Learned estimates of DFT results for known or invented materials

Task: estimate the ML-r2SCAN+rVV10 result for NbAg6SbSe8 (Pm).
Answer: ΔEf -0.24 eV per atom

Q: What does ML-r2SCAN with hybrid band edges give for Si0.9Nd0.1O1.95 on gallium nitride (remark: a learned potential made the glass; this method failed a lab check; 4f levels left out)?
A: The ΔEc (Si0.9Nd0.1O1.95 relative to GaN) is 3.75 eV.

Q: What does ML-r²SCAN give for amorphous iron-zirconium-chromium (59 at.% Fe, 36 at.% Zr and 5 at.% Cr) (remark: a learned potential made the glass)?
A: The density ρ is 7.16 g/cm³.

Q: What does ML-r2SCAN+rVV10 give for monolayer Bi2Te3 on Td-WTe2?
A: The unrelaxed work of separation W_sep is 0.25 J/m².

Task: estimate the ML-r²SCAN result for the (101) surface of Ba4Zn4Sn19 (I-42m).
Answer: surface energy 0.48 J/m²

Q: What does ML-r²SCAN give for hexagonal Nb4GeC2S (No. 187) (remark: without LO-TO splitting)?
A: The top zone-centre optical mode is 582 1/cm.

Q: What does ML-r2SCAN+rVV10 with HSE06 band edges give for I4/mmm Hf3Te2(001) on I4/mmm XeF2(101) (remark: this method failed a lab check)?
A: The electron injection barrier is 0.47 eV.

Q: What does ML-r²SCAN give for monoclinic HfMnCaSb3 (No. 12)?
A: The ΔEf is -0.65 eV per atom.

Q: What does ML-r2SCAN with HSE06's shift give for non-crystalline Si21.2Al16.6Sr4.7O28.8N28.8 (remark: a learned potential made the glass; this method failed a lab check)?
A: The predicted E_Tauc is 4.87 eV.

Q: What does ML-r²SCAN give for monoclinic Ni4Si3B (No. 6)?
A: The ΔEf is -0.36 eV per atom.

Q: What does ML-r²SCAN give for rhombohedral Pt2Co5Zn3Sc8Zr4 (No. 160)?
A: The ΔEf is -0.45 eV per atom.

Task: estimate the ML-r2SCAN+rVV10 result for amorphous Ge74Ni26 oxynitride with 37% N (remark: a learned potential made the glass).
Answer: density ρ 4.62 g/cm³